Approximate values from a learned model for possibly hypothetical materials (not calculations).

ML-DFT-r2SCAN predicts that a neutral Si vacancy in AlAg2Si2 (I4/mmm) (Si-rich) has a change in total magnetic moment of -0.01 Bohr magnetons. ML-DFT-HSE06 gives V₂Pt₃Se₈ (#164) a sub-gap reflectivity R of 0.264. ML-DFT-r2SCAN gives RuRaO₃ (#194) a magnitude of the spin polarization at the Fermi level of 82.4 %. ML-r2SCAN shifted to the HSE06 gap gives HfSrN₂ (#165) a n at 589 nm of 3.18.